Machine-learning estimates, not calculations

When the V_Sn defect directly beside Nb substituting for Sn in romarchite (SnO) is calculated with surrogate HSE06, the binding energy in the neutral charge state is 1.33 eV.
We ran ML-estimated HSE06 on a complex of platinum at a silicon site and interstitial beryllium in c-Si and found that its reaction energy gain for Pt_Si(-1) + Be_i(0) → Pt_Si–Be_i(-1) is 1.17 eV.
We ran estimated HSE06 on the Re-on-W substitution in the first coordination shell of substitutional Sc on the W site in bulk 2H-WS2 and found that its binding energy (positive if they attract) (Re_W(+1) + Sc_W(-1) → Re_W–Sc_W(0)) is 0.57 eV.
When a single N interstitial next to Be at an interstitial site in zinc-blende GaSb is calculated with ML-predicted HSE06, the binding energy when E_F lies at mid-gap is 1.38 eV.
We ran estimated HSE06 on a nearest-neighbor pair of interstitial Cu and Ge substituting for La in hexagonal La2O3 (P-3m1) and found that its binding energy associated with Ge_La(-3) + Cu_i(+1) → Ge_La–Cu_i(-2) is 1.43 eV.
We ran ML-predicted HSE06 on the Fe-on-Si substitution and the Si vacancy on neighbouring sites in beta-Si3N4 (P63/m) and found that its binding energy (positive if they attract) (between neutral defects) is 0.97 eV.
When a missing N atom beside C substituting for Al in wurtzite AlN is calculated with estimated HSE06, the defect-pair binding energy for C_Al(+1) + v_N(+1) → C_Al–v_N(+2) is 1.15 eV.
We ran estimated HSE06 on the Mn interstitial and one Ba atom in place of a host Hf atom side by side in HfO2 (Pca21) and found that its binding energy evaluated at the conduction band's bottom is -0.35 eV.
We ran ML-HSE06 on an extra, interstitial O atom beside Ca replacing a Si atom in alpha-quartz SiO2 (P3221) and found that its binding energy (positive if they attract) (Ca_Si(-2) + O_i(0) → Ca_Si–O_i(-2)) is 0.96 eV.
We ran surrogate HSE06 on an interstitial Ga atom and a single O vacancy on neighbouring sites in beta-Ga2O3 (C2/m) and found that its pair binding energy at total charge -1 is 1.13 eV.
We ran surrogate HSE06 on a complex of a Nb_Mg substitution and a vacant Mg site in rock-salt MgO and found that its binding energy (attraction positive) for Nb_Mg(+3) + v_Mg(-1) → Nb_Mg–v_Mg(+2) is 1.83 eV.
We ran surrogate HSE06 on the As_O-La_Zr complex in Hf0.5Zr0.5O2 in hafnia's polar orthorhombic form, with Hf and Zr in alternate (001) planes and found that its binding energy associated with As_O(+7) + La_Zr(-1) → As_O–La_Zr(+6) is 1.65 eV.
When the As_Si-V_Si complex in Si2N2O (Cmc21) is calculated with estimated HSE06, the binding energy (positive if they attract) (Fermi level at mid-gap) is 2.34 eV.
We ran surrogate HSE06 on Al at a site normally held by Si as a nearest neighbour of F at an interstitial site in zinc-blende SiGe (F-43m) (an ordered alloy) and found that its binding energy (positive if they attract) (Fermi level at the conduction band's bottom) is -0.21 eV.
We ran ML-predicted HSE06 on a C atom occupying an O site paired with N in place of one O atom in rhombohedral LaAlO3 (R-3c) and found that its binding energy with pair and constituents neutral is 2.06 eV.
We ran ML-estimated HSE06 on a vacancy of In next to interstitial Cl in bixbyite In2O3 and found that its association energy for v_In(-3) + Cl_i(+1) → v_In–Cl_i(-2) is 2.46 eV.
When N at a site normally held by Ge in the first coordination shell of one Bi atom in place of a host Ge atom in germanium is calculated with ML-predicted HSE06, the energy gain upon Bi_Ge(+1) + N_Ge(-1) → Bi_Ge–N_Ge(0) is 1.32 eV.
We ran estimated HSE06 on the Nb_Zn substitutional defect with the V_Zn defect as its nearest neighbour in wurtzite ZnO and found that its binding energy with pair and constituents neutral is 5.06 eV.
When a nearest-neighbor pair of a Mn_i interstitial and a V_O vacancy in θ-Al2O3 is calculated with ML-estimated HSE06, the stabilization energy of the pair in v_O(0) + Mn_i(0) → v_O–Mn_i(0) is 0.93 eV.
When Ge on Zr's site next to Zn on Zr's site in monoclinic ZrO2 is calculated with estimated HSE06, the binding energy with pair and constituents neutral is 0.66 eV.
We ran estimated HSE on tellurium incorporated on the oxygen sublattice next to interstitial vanadium in cubic Sc<sub>2</sub>O<sub>3</sub> (Ia-3) and found that its binding energy of the complex ((Te<sub>O</sub>-vanadium<sub>i</sub>)<sup>+2</sup> formed from Te<sub>O</sub><sup>0</sup> + vanadium<sub>i</sub><sup>+2</sup>, isolated defects minus complex) is 0.49 eV.
When the F_C-Ge_Si pair in 3C-SiC is calculated with ML-HSE06, the binding energy in the neutral charge state is 0.46 eV.
We ran ML-HSE06 on the nearest-neighbour configuration of one N atom in place of a host S atom and substitutional Na on the Mo site in bulk 2H-MoS2 and found that its binding energy evaluated at the conduction band's bottom is -0.62 eV.
When the nearest-neighbour pair of substitutional F on the N site and the P_Ga substitutional defect in wurtzite GaN (P63mc) is calculated with ML-estimated HSE06, the binding energy associated with F_N(+2) + P_Ga(+2) → F_N–P_Ga(+4) is -1.99 eV.